Machine-learning estimates, not calculations

We ran ML-estimated r²SCAN+rVV10 on I41md TaP (001) grown on Fd-3m LiGa (100) and found that its work of separation is 3.21 J/m². We ran ML-estimated r²SCAN+rVV10 on Fm-3m Au (110) grown on Pnma BiF3 (101) (remark: this method failed a lab check: work of separation) and found that its work of separation is 0.49 J/m². When Cmce CoGe2(201) on Pm-3n V3Ge(110) is calculated with ML-estimated r²SCAN+rVV10, the work of separation is 4.42 J/m². We ran ML-estimated r²SCAN+rVV10 on R-3 Pd20Te7 (11-20) grown on Fm-3m InTe (111) and found that its work of separation is 1.7 J/m². When P4/mmm FePd (001) grown on Pnma TcP3 (100) is calculated with ML-estimated r²SCAN+rVV10 (remark: this method failed a lab check: work of separation), the work of separation is 3.92 J/m². When R-3c RhF3 (01-12) grown on Fddd RuAl2 (001) is calculated with ML-estimated r²SCAN+rVV10, the work of separation is 2.03 J/m². We ran ML-estimated r²SCAN+rVV10 on Fm-3m Co2MnGe(111) on P63/mmc Zr3Al3C5(0001) and found that its work of separation is 3.82 J/m². When P42/mnm MoO2 (001) grown on P63/mmc Dy (10-11) is calculated with ML-estimated r²SCAN+rVV10, the work of separation is 3.87 J/m². We ran ML-estimated r²SCAN+rVV10 on the LaGaO3 (010) (orthorhombic perovskite type)–V (110) interface (remark: this method failed a lab check: a work of adhesion's change between two substrates) and found that its work of separation is 4.13 J/m². When Pm-3m SrMg(111) on P63/mcm Ta5N6(0001) is calculated with ML-estimated r²SCAN+rVV10, the work of separation is 2.2 J/m². When Pnnm CrB4 (100) grown on Fm-3m Rh (111) is calculated with ML-estimated r²SCAN+rVV10, the work of separation is 5.1 J/m². When P63/mmc Re (0001) grown on R-3m CuAlO2 (01-12) is calculated with ML-estimated r²SCAN+rVV10 (remark: this method failed a lab check: work of separation), the work of separation is 1.51 J/m².